A fitted model's guesses for known or invented materials.

ML-r²SCAN shifted to the HSE06 gap with spin–orbit coupling gives FrAc3Pb2I6F8 in I4/mmm a limiting efficiency of a 0.5-micrometre-thick solar cell based on the direct absorption spectrum of 4.1 %.
ML-r²SCAN+rVV10 shifted to the HSE06 gap gives C11H9F3Ge2O3 in P-1 a limiting efficiency of a 0.5-micrometre-thick solar cell based on the direct absorption spectrum of 0.0 %.
ML-r²SCAN shifted to the HSE06 gap gives Ba2Ga6O11 in Pnnm a limiting efficiency of a 0.5-micrometre-thick solar cell based on the direct absorption spectrum of 0.0 %.
ML-r²SCAN shifted to the HSE06 gap predicts that KSr3RhO6 in R-3c has a limiting efficiency of a 0.5-micrometre-thick solar cell based on the direct absorption spectrum of 26.4 %.
ML-r²SCAN+U shifted to the HSE06 gap predicts that Tl4AsF6 in R-3c has a limiting efficiency of a 0.5-micrometre-thick solar cell based on the direct absorption spectrum of 10.5 %.
ML-r²SCAN+rVV10 shifted to the HSE06 gap gives NaLiGeBr4 in Imma a limiting efficiency of a 0.5-micrometre-thick solar cell based on the direct absorption spectrum of 0.3 %.
ML-r²SCAN shifted to the HSE06 gap predicts that LiAgSc2Se4 in P2/m has a limiting efficiency of a 0.5-micrometre-thick solar cell based on the direct absorption spectrum of 10.4 %.
ML-r²SCAN+rVV10 shifted to the HSE06 gap predicts that CsKAu2O2 in Amm2 has a limiting efficiency of a 0.5-micrometre-thick solar cell based on the direct absorption spectrum of 4.4 %.
ML-r²SCAN shifted to the HSE06 gap predicts that KFeMnO6 in P312 has a limiting efficiency of a 0.5-micrometre-thick solar cell based on the direct absorption spectrum of 24.7 %.
ML-r²SCAN+rVV10 shifted to the HSE06 gap gives RbAgB2Br8 in R-3 a limiting efficiency of a 0.5-micrometre-thick solar cell based on the direct absorption spectrum of 0.0 %.
ML-r²SCAN shifted to the HSE06 gap gives In2GeS in I-42d a limiting efficiency of a 0.5-micrometre-thick solar cell based on the direct absorption spectrum of 20.7 %.
ML-r²SCAN shifted to the HSE06 gap with spin–orbit coupling predicts that AgBiPtSe3 in P2_12_12_1 has a limiting efficiency of a 0.5-micrometre-thick solar cell based on the direct absorption spectrum of 24.3 %.